Mg on Al's site in TlAlGeS3 (P21/m) (in the growth that favours it most) was studied in ML-r²SCAN with HSE06 band edges (remark: further charges may be stable), where its formation energy in the +1 charge state with the Fermi level at the valence band maximum equals 1.2 eV. Aluminum at the magnesium position in chalcopyrite MgGeSb2 (in the growth that favours it most) was studied in ML-r²SCAN+rVV10 with HSE06 band edges (remark: further charges may be stable), where its formation energy in the +1 charge state with the Fermi level at the valence band maximum equals 0.0 eV. Within ML-r²SCAN with HSE06 band edges, bromine at the selenium position in AgCu2PSe4 (I-42m, no. 121) (in the growth that favours it most) (remark: further charges may be stable) is found to have a formation energy in the +1 charge state with the Fermi level at the valence band maximum of 0.9 eV. Within ML-r²SCAN with HSE06 band edges, C on O's site in Bi2O2(SO4) (C2/c) (in the growth that favours it most) (remark: further charges may be stable) is found to have a formation energy in the +1 charge state with the Fermi level at the valence band maximum of 3.6 eV. Within ML-r²SCAN with HSE06 band edges, Mg on Zn's site in Zn2BeSnSe4 (I-4) (in the growth that favours it most) (remark: further charges may be stable) is found to have a formation energy in the +1 charge state with the Fermi level at the valence band maximum of 0.4 eV. Within ML-r²SCAN with HSE06 band edges, lanthanum at the strontium position in strontia (Fm-3m, no. 225) (in the growth that favours it most) (remark: further charges may be stable) is found to have a formation energy in the +1 charge state with the Fermi level at the valence band maximum of -4.1 eV. Ni on Ca's site in CaH2P2O7 (C2/c) (in the growth that favours it most) was studied in ML-r²SCAN with HSE06 band edges (remark: further charges may be stable), where its formation energy in the +1 charge state with the Fermi level at the valence band maximum equals -0.8 eV. Within ML-r²SCAN with HSE06 band edges, O vacancy in GaNbO4 (P-1) (in the growth that favours it most) (remark: further charges may be stable) is found to have a formation energy in the +1 charge state with the Fermi level at the valence band maximum of -1.5 eV. Interstitial H in RuO4 (P-1) (in the growth that favours it most) was studied in ML-r²SCAN with HSE06 band edges (remark: further charges may be stable), where its formation energy in the +1 charge state with the Fermi level at the valence band maximum equals -1.3 eV. Within ML-r²SCAN with HSE06 band edges, an indium antisite on the tellurium site in chalcopyrite silver indium telluride (in the growth that favours it most) (remark: further charges may be stable) is found to have a formation energy in the +1 charge state with the Fermi level at the valence band maximum of 1.6 eV. Within ML-r²SCAN with HSE06 band edges, interstitial H in Ga2Se3 (Cc) (in the growth that favours it most) (remark: further charges may be stable) is found to have a formation energy in the +1 charge state with the Fermi level at the valence band maximum of 0.3 eV. Within ML-r²SCAN with HSE06 band edges, Co on Al's site in Ca3AlP3 (Pnma) (in the growth that favours it most) (remark: further charges may be stable) is found to have a formation energy in the +1 charge state with the Fermi level at the valence band maximum of 1.0 eV. Within ML-r²SCAN with HSE06 band edges, C on Be's site in KBePO4 (Pna21) (in the growth that favours it most) (remark: further charges may be stable) is found to have a formation energy in the +1 charge state with the Fermi level at the valence band maximum of -0.6 eV. Within ML-r²SCAN+rVV10 with HSE06 band edges, dysprosium at the germanium position in germanium diselenide (P2_1/c, no. 14) (in the growth that favours it most) (remark: further charges may be stable) is found to have a formation energy in the +1 charge state with the Fermi level at the valence band maximum of 1.5 eV. Mg on Cu's site in Cu2InAlS4 (I-42m) (in the growth that favours it most) was studied in ML-r²SCAN with HSE06 band edges (remark: further charges may be stable), where its formation energy in the +1 charge state with the Fermi level at the valence band maximum equals -0.5 eV. Within ML-r²SCAN+rVV10 with HSE06 band edges, interstitial H in MgZnSe2 (P-4m2) (in the growth that favours it most) (remark: further charges may be stable) is found to have a formation energy in the +1 charge state with the Fermi level at the valence band maximum of 0.4 eV. An interstitial hydrogen atom in magnesium cadmium selenide Mg2CdSe3 (Cc, no. 9) (in the growth that favours it most) was studied in ML-r²SCAN+rVV10 with HSE06 band edges (remark: further charges may be stable), where its formation energy in the +1 charge state with the Fermi level at the valence band maximum equals 0.4 eV. An interstitial hydrogen atom in La3CuGeS7 (P6_3, no. 173) (in the growth that favours it most) was studied in ML-r²SCAN with HSE06 band edges (remark: further charges may be stable), where its formation energy in the +1 charge state with the Fermi level at the valence band maximum equals 0.3 eV. Within ML-r²SCAN with HSE06 band edges, carbon at the phosphorus position in thallium phosphide TlP2 (Pna2_1, no. 33) (in the growth that favours it most) (remark: further charges may be stable) is found to have a formation energy in the +1 charge state with the Fermi level at the valence band maximum of 2.5 eV. Within ML-r²SCAN with HSE06 band edges, F on Se's site in AgScSe2 (P-3m1) (in the growth that favours it most) (remark: further charges may be stable) is found to have a formation energy in the +1 charge state with the Fermi level at the valence band maximum of 0.7 eV. Within ML-r²SCAN+rVV10 with HSE06 band edges, O on As's site in In2AsP (P-4m2) (in the growth that favours it most) (remark: further charges may be stable) is found to have a formation energy in the +1 charge state with the Fermi level at the valence band maximum of 1.0 eV. Tin at the bismuth position in Sr-Mg-Bi compound SrMg2Bi2 (P-3m1, no. 164) (in the growth that favours it most) was studied in ML-r²SCAN+rVV10 with HSE06 band edges (remark: further charges may be stable), where its formation energy in the +1 charge state with the Fermi level at the valence band maximum equals 1.2 eV. A phosphorus self-interstitial in zinc tin phosphide (I-42d, no. 122) (in the growth that favours it most) was studied in ML-r²SCAN with HSE06 band edges (remark: further charges may be stable), where its formation energy in the +1 charge state with the Fermi level at the valence band maximum equals 2.3 eV. Within ML-r²SCAN with HSE06 band edges, titanium at the hydrogen position in C2H4B2O2 (C2/c, no. 15) (in the growth that favours it most) (remark: further charges may be stable) is found to have a formation energy in the +1 charge state with the Fermi level at the valence band maximum of 2.0 eV.